Neural-network predictions for real and hypothetical materials (not calculations).

compound; space group; theory; result
tetragonal LaNi2Rh2; I4/mmm, No. 139; ML-r2SCAN; Poisson's ratio ν 0.343
InGePS; P63mc; ML-r²SCAN+rVV10 shifted to the HSE06 gap; long-wavelength birefringence 0.187
tetragonal K2Mn3O8; P4bm, No. 100; ML-r²SCAN+U; estimated band gap volume deformation potential 0.23 eV
SrLa2CoO6; P21/c; ML-r²SCAN+U; single-crystal elastic constant C33 201 GPa